Surrogate-model predictions (not calculations):

Compound; Space group; Functional; Predicted VBM–CBM gap [eV]
TiSiOF6; P-1; ML-HSE; 5.84
C15H16O5; #2; ML-HSE; 3.70
WMgBa2N4; #59; ML-HSE; 2.71
Ag8Ta2Ge2O13; #24; ML-QSGW; 2.75
RhLiRb2Br6; #164; ML-HSE; 2.79
rubidium hexaiodostannate; #87; ML-HSE; 1.14
LaPtCu; I41/a; ML-HSE; 0.00
LiZn2GaO4; I-4; ML-HSE; 3.62
ReRbH2Cl8; #2; ML-HSE; 1.01
Zr3Gd4NaF25; #1; ML-HSE; 8.49
Mn9Se8; Imma; ML-HSE; 0.98
C26H38I2Sr2O4Ru2; #2; ML-HSE; 4.27
B8H9BrO3; #4; ML-HSE; 5.39
InTlO2; #46; ML-G0W0 with spin-orbit coupling; 2.63
CaZrP2; I41/amd; ML-HSE; 0.00
SnMnCaO4; #62; ML-HSE; 2.25
Tl2RuF2Cl4; C2/m; ML-HSE; 1.95
Ti2ON2; P1; ML-HSE; 2.02
Cu3GaInO6; #2; ML-HSE; 2.96
Tl2ScLaK2Cs2Br12; #123; ML-HSE; 3.97
BeSi2C2N6; #81; ML-HSE; 4.93
barium diselenide; #141; ML-HSE; 1.62
CoSO4; Cmcm; ML-HSE; 4.77
RbFeS2O7; #166; ML-HSE; 3.11
NiCu2F5; #63; ML-HSE; 0.00
ordered Mg0.8Hg0.2Se; #119; ML-HSE; 2.18
ordered CdAs0.5P0.5; #14; ML-HSE; 0.79
V4KN7; #15; ML-HSE; 1.55
CoCaOSe; #36; ML-GW (G0W0 from r2SCAN); 2.41
C20H18N2O8; #2; ML-HSE; 3.24
WBa2O5; #1; ML-HSE; 4.39
BiNi6TeP2S2; #57; ML-HSE; 0.00